Estimated by a model fitted to DFT

## CdTe, As-F pair (AsTe–FTe)
ML-predicted HSE06 results
association energy (neutral pair from neutral constituents, isolated defects minus complex): 1.8 eV

## AlAs [F-43m], Sn migration by the interstitial mechanism, zinc-blende, charge +4
ML-predicted HSE06 results
migration barrier: 2.18 eV

## monoclinic ZrO2 [P2_1/c, no. 14], Zn hopping between interstitial positions, doubly positive
surrogate r²SCAN results
migration barrier: 2.15 eV

## Si2N2O [Cmc2_1, no. 36], In-Mg pair (InSi–MgSi)
ML-HSE06 results
remark: shallow levels aren't counted
charge-state transition level (-1/-2) referenced to the VBM: 2.21 eV

## rhombohedral LaAlO3 [R-3c], C on La's site next to Hf on Al's site
surrogate HSE06 results
association energy (C_La⁻⁴ + Hf_Al⁺¹ -> (C_La–Hf_Al)⁻³, isolated defects minus complex): 1.42 eV

## bixbyite Y2O3 [Ia-3, no. 206], S hopping between interstitial positions, doubly negative
estimated HSE06 results
migration barrier: 1.69 eV

## diamond (C), vacancy-Na pair (V_C–Na_i)
surrogate HSE06 results
association energy (V_C⁰ + Na_i⁺¹ -> (V_C–Na_i)⁺¹, isolated defects minus complex): 2.85 eV

## monoclinic Ga2O3, N-Ni pair (N_O–Ni_i)
ML-estimated HSE06 results
remark: shallow levels aren't counted
charge-state transition level (0/-1) under the CBM: 0.38 eV

## InGaZnO4 [P2/m, no. 10], Fe-Sr pair (FeGa–SrIn), ordered arrangement of the alloy atoms
surrogate HSE06 results
association energy (neutral pair from neutral constituents, isolated defects minus complex): 0.4 eV

## m-HfO2, Hf-O pair (Hf_i–O_i)
surrogate HSE06 results
remark: shallow levels aren't counted
charge-state transition level (+1/0) referenced to the VBM: 4.31 eV

## h-BN [P63/mmc], Ag on B's site next to C on B's site
ML-estimated HSE06 results
remark: shallow levels aren't counted
charge-state transition level (+1/0) under the CBM: 4.72 eV

## diamond cubic Si [Fd-3m], interstitial Fe next to interstitial vanadium (V, which isn't a vacancy)
ML-predicted HSE06 results
association energy (Fe_i⁰ + vanadium_i⁰ -> (Fe_i–vanadium_i)⁰, isolated defects minus complex): 0.74 eV

## GaP, vacancy-C pair (V_P–C_i)
ML-estimated HSE06 results
remark: shallow levels aren't counted
charge-state transition level (+2/+1) referenced to the VBM: 0.01 eV

## MgO, N-S pair (NO–SO)
estimated HSE06 results
remark: shallow levels aren't counted
charge-state transition level (+2/+1) referenced to the VBM: 0.96 eV

## cubic In2O3, B-Ti pair (BIn–TiIn)
ML-HSE06 results
remark: shallow levels aren't counted
charge-state transition level (+2/+1) referenced to the VBM: 0.48 eV

## wurtzite AlN [P63mc], Mo on Al's site next to interstitial N
ML-HSE06 results
association energy (Mo_Al⁺² + N_i⁺¹ -> (Mo_Al–N_i)⁺³, isolated defects minus complex): -0.59 eV